Machine-learning estimates, not calculations

Formula & Theory & Remark & Work of separation [J/m²] \\
\hline
orthorhombic CaAg (010) deposited on B2 ErMg (100) & ML-estimated r2SCAN+rVV10 & - & 1.38 \\
hexagonal NbB₂ (101̄1) deposited on orthorhombic FeSe₂ (001) & ML-estimated r2SCAN+rVV10 & this method failed a lab check: work of separation & 1.68 \\